Estimated by a model fitted to DFT

Q: What does ML-predicted r²SCAN+rVV10 give for Pm-3m Ni3Si(110) on C2/m HgCdO2(100) (remark: this method failed a lab check: work of separation)?
A: The work per unit area to separate the interface into two free surfaces is 2.04 J/m2.

Task: estimate the ML-predicted r²SCAN+rVV10 result for the Cs(100)/MoP2(010) interface.
Answer: work per unit area to separate the interface into two free surfaces 1.3 J/m2